Rough figures, taken from calculations and perturbed at random

At the approximate HSE06 level, a defect pair of zinc incorporated on the indium sublattice and molybdenum incorporated on the indium sublattice in cubic diindium trioxide shows a charge-state transition level (+/2+) referenced to the VBM of 1.3 eV.
According to approximate HSE06, Al on Hf's site next to interstitial Cu in monoclinic HfO2 [P21/c] has a pair binding energy (Al_Hf^0 + Cu_i^3+ -> (Al_Hf-Cu_i)^3+, positive = bound) of 1.62 eV.
At the approximate HSE06 level, a defect pair of nitrogen incorporated on the oxygen sublattice and magnesium incorporated on the aluminum sublattice in alpha-aluminum(III) oxide [R-3c] shows a pair binding energy (Mg_Al^0 + N_O^3+ -> (Mg_Al-N_O)^3+, positive = bound) of 1.83 eV.
According to approximate r²SCAN, arsenic diffusing interstitially in zinc monoselenide (ZnSe) (charge state -1) (remark: In r2SCAN, at the highest saddle, a mostly filled level lies 0.18 eV above the host's conduction edge, so with that method's gap the defect may not hold this charge there) has a ΔE_m for 3D migration of 0.78 eV.
At the approximate HSE06 level, La on Zr's site next to interstitial H in monoclinic ZrO2 [P21/c] shows a pair binding energy (neutral pair from neutral constituents, positive = bound) of 4.87 eV.
According to approximate HSE06, a defect pair of interstitial lithium and sulfur incorporated on the oxygen sublattice in beta-gallium sesquioxide [C2/m] (remark: S_O–Li_i(+5) may not be converged; S_O(+4) may not be converged; the host may rearrange around S_O(+4)) has a pair binding energy (Fermi level at the host's own trapped hole's level, positive = bound) of -0.77 eV.
According to approximate HSE06, S on O's site next to interstitial Li in wurtzite ZnO [P63mc] has a pair binding energy (neutral pair from neutral constituents, positive = bound) of -0.1 eV.
According to approximate HSE06, a defect pair of interstitial hydrogen and magnesium incorporated on the titanium sublattice in anatase titanium(IV) oxide (remark: the host may rearrange around Mg_Ti–H_i(+1)) has a charge-state transition level (-/+) referenced to the VBM of 0.79 eV.
At the approximate HSE06 level, O on C's site next to a vacancy of Si in 3C-SiC [F-43m] (remark: v_Si can rearrange into a lower defect) shows a pair binding energy (O_C^0 + v_Si^- -> (O_C-v_Si)^-, positive = bound) of 4.02 eV.
At the approximate r²SCAN level, the zinc–vacancy pair moving on the nickel sublattice in orthorhombic nickel monosilicide [Pnma] shows a migration barrier along [0 1 0] of 2.58 eV.
According to approximate HSE06, a defect pair of interstitial carbon and a substitutional indium dopant in elemental silicon (Si) has a charge-state transition level (-/0) referenced to the VBM of 0.93 eV.
According to approximate HSE06, a defect pair of sulfur incorporated on the nitrogen sublattice and hafnium incorporated on the aluminum sublattice in aluminium nitride (AlN) has a pair binding energy (Hf_Al^0 + S_N^0 -> (Hf_Al-S_N)^0, positive = bound) of 1.4 eV.